Machine-learning estimates, not calculations

[ML-estimated r2SCAN+rVV10] anti-ThCr2Si2-type La2BiO2(101)/orthorhombic Pd2B(010): interface separation energy = 1.72 J m-2
[ML-estimated r2SCAN+rVV10] Pnma Cr3C2(001) on P21/c MoO2(010): interface separation energy = 2.94 J m-2
[ML-estimated r2SCAN+rVV10] Ti(0001) on HfSi2(101) (remark: this method has passed no lab check, and failed one on pairs that react): work of interfacial separation per unit area = 4.34 J m-2
[ML-estimated r2SCAN+rVV10] cubic Ti2C(111)/orthorhombic MoGe2(001): interface separation energy = 4.25 J m-2
[ML-estimated r2SCAN+rVV10] orthorhombic CaSO4(001)/cubic PbS(111): interface separation energy = 0.22 J m-2
[ML-estimated r2SCAN+rVV10] W(110) on MoB2(10−14) (remark: this method has passed no lab check, and failed one on pairs that react): work of interfacial separation per unit area = 4.51 J m-2
[ML-estimated r2SCAN+rVV10] cubic ZnSe(100)/normal spinel MgIn2S4(100): interface separation energy = 1.37 J m-2
[ML-estimated r2SCAN+rVV10] tetragonal Hf2Ge(211)/TaN(10-11) (P-62m): interface separation energy = 3.82 J m-2
[ML-estimated r2SCAN+rVV10] Ag(001) on NbSi2(0001) (C40 structure) (remark: this method has passed no lab check, and failed one on pairs that react): work of interfacial separation per unit area = 2.31 J m-2
[ML-estimated r2SCAN+rVV10] Im-3m Na(100) on Fd-3m HfW2(100): interface separation energy = 1.62 J m-2
[ML-estimated r2SCAN+rVV10] D8m W5Si3(100)/cubic Mo3Ge(100): interface separation energy = 4.06 J m-2
[ML-estimated r2SCAN+rVV10] tetragonal WSi2(101)/tetragonal BaAl2Te4(100) (remark: this method failed a lab check: work of separation): interface separation energy = 0.72 J m-2
[ML-estimated r2SCAN+rVV10] cubic LuMg(110)/tetragonal Zr5Te4(110): interface separation energy = 1.61 J m-2
[ML-estimated r2SCAN+rVV10] TiN(001) on BaSO4(100) (baryte structure) (remark: this method failed a lab check: a work of adhesion's change between two substrates): work of interfacial separation per unit area = 0.85 J m-2
[ML-estimated r2SCAN+rVV10] rhombohedral BaNiF6(11-20)/tetragonal Sr3SiO5(101): interface separation energy = 1.29 J m-2
[ML-estimated r2SCAN+rVV10] Al(111) on MgF2(100) (remark: this method failed a lab check: a work of adhesion's change between two substrates): work of interfacial separation per unit area = 0.25 J m-2
[ML-estimated r2SCAN+rVV10] orthorhombic Zr3AlN(010)/rhombohedral Ti8C5(01-12): interface separation energy = 3.05 J m-2
[ML-estimated r2SCAN+rVV10] cubic BaMoO3(111)/β-Co(111): interface separation energy = 3.07 J m-2
[ML-estimated r2SCAN+rVV10] I4/mcm Hf2Si(211) on P63/mmc ZrNi3(10-11): interface separation energy = 4.55 J m-2
[ML-estimated r2SCAN+rVV10] body-centered cubic Nb(100)/orthorhombic IrSi(101): interface separation energy = 4.34 J m-2
[ML-estimated r2SCAN+rVV10] face-centered cubic Ag(111)/L12 ThRh3(110): interface separation energy = 2.71 J m-2
[ML-estimated r2SCAN+rVV10] cubic Nb3Ge(100)/tetragonal HfH2(101): interface separation energy = 2.79 J m-2
[ML-estimated r2SCAN+rVV10] tetragonal NbAs(101)/rhombohedral KTbS2(0001) (remark: this method failed a lab check: work of separation): interface separation energy = 0.32 J m-2
[ML-estimated r2SCAN+rVV10] P-3m1 MgAl2C2(10-11) on P63mc GaN(10-10): interface separation energy = 1.56 J m-2